# Neural-network predictions for real and hypothetical materials (not calculations)

| crystal | method | remark | n-type barrier height [eV] |
|---|---|---|---|
| ScNi on Ga2AsSb(001) | ML-r2SCAN with HSE06 band edges | this method failed a lab check | -0.2 |
| RhSn/4H-SiC(000-1) interface | ML-r2SCAN with HSE06 band edges | this method failed a lab check | 1.3 |
| Hf5Si3/diamond(110) interface | ML-r2SCAN with HSE06 band edges | this method failed a lab check | 4.3 |
| FeB4/Ge(111) interface | ML-r2SCAN with HSE06 band edges | this method failed a lab check | 0.6 |